Crystal; Symmetry; Case; Method; Remark; Result
rhombohedral NaAlO2 (sodium aluminum dioxide); R-3m; (11-20) slab; ML-r²SCAN; -; surface energy 1.25 J/m²
KNb13O33; P1; -; ML-r²SCAN; without LO-TO splitting; highest zone-center phonon 984 cm⁻¹
glassy (SiO2)0.64(MgO)0.36; -; -; an ML model of a learned potential; -; density 2.45 g/cm³
Si0.4375Ge0.5625/Al0.9375Ga0.0625As on Si(001); -; -; ML-HSE06+SOC; this method failed a lab check; hole barrier from the first layer into the second 0.69 eV
rhombohedral FeCoGe2; R3m; -; ML-r²SCAN; -; estimated band gap 0.00 eV
cubic LuRh7; Fm-3m; -; ML-r²SCAN; -; shear modulus 126 GPa
rhombohedral GaMo6S8; R-3; (11-20) slab; ML-RPBE; -; adsorption energy of C by RPBE 3.25 eV
cubic BaHf6Pb2SO16; Fm-3m; -; ML-r²SCAN; -; hole mass 1.92 m_e
hexagonal Y3W2N6; P-6m2; -; ML-HSE06; -; estimated band gap 0.00 eV
hexagonal CrCo2Ru; P6/mmm; -; ML-r²SCAN; -; plasma frequency 4.00 eV
orthorhombic LaBO3 (lanthanum orthoborate); Pnma; -; ML-r²SCAN; -; hole mass 2.17 m_e
monoclinic KInTe4; Pm; -; ML-r²SCAN+rVV10 and PBEsol; -; electronic permittivity 12.2
orthorhombic CeRhCd2; Cmcm; -; ML-r²SCAN; -; phonon-limited resistivity at 300 K 51 μΩ cm
LiGa2Si; P4/mmm; (100) surface; ML-r²SCAN; -; work function 3.90 eV
glassy Ga8Ge14As24Te54; -; -; ML-r²SCAN+rVV10; a learned potential made the glass; density 5.29 g/cm³
scheelite-type ZrGeO4(112)/LuTaO4(22-1) [C2/c] stack; -; -; ML-r²SCAN+rVV10 with HSE06 band edges; -; valence offset (film less substrate) -0.25 eV
orthorhombic Cs2CrO4 (dicesium chromate); Pnma; -; ML-r²SCAN; -; shear modulus 11.5 GPa
hexagonal Ca7Pa7Sb15; P6/mmm; -; ML-r²SCAN; -; formation energy -0.92 eV per atom
Péligot's salt (potassium trioxochlorochromate); -; -; ML-r²SCANh; without LO-TO splitting; highest zone-center phonon 1045 cm⁻¹
tetragonal YNbRu2; P4/mmm; -; ML-r²SCAN; -; plasma frequency 3.90 eV
monoclinic Sn2MnGeSe4; P21/c; -; ML-r²SCAN; without LO-TO splitting; highest zone-center phonon 209 cm⁻¹
zircon-type HfSiO4(100) covered by tetragonal Ta2Ni(211); -; -; ML-r²SCAN+rVV10 with HSE06 band edges; this method failed a lab check; electron barrier 2.31 eV
monoclinic RhOsSbOSe2; P21; -; ML-r²SCAN+rVV10; -; shear modulus 97 GPa
monoclinic La15Al3NiGe6; C2/m; -; ML-r²SCAN; -; plasma frequency 1.30 eV